crystal	space group	system	method	surface energy [J/m²]
monoclinic potassium silver telluride (KAgTe2)	P21/c	(1 1 0) surface	ML-r²SCAN+rVV10	0.32
monoclinic Y6As3P2Se	C2/m	(1 1 0) surface	ML-r²SCAN+rVV10	1.44
cubic niobium germanide (NbGe)	P213	(1 0 0) surface	ML-r2SCAN	1.76
trigonal molybdenum oxide (Mo6O17)	P-3m1	(01-13) surface	ML-r²SCAN+rVV10	0.69
trigonal AsCuSeCl2	P3m1	(10-11) surface	ML-r²SCAN+rVV10	0.26
PtAu3Ga2	P4/mmm	(101) surface	ML-r2SCAN	0.78
chalcopyrite BeSiP2	-	(1 1 0) surface	ML-r²SCAN+rVV10	1.39
tetragonal tungsten cobalt carbide (WCo3C)	P4/mmm	(1 1 0) surface	ML-r2SCAN	2.13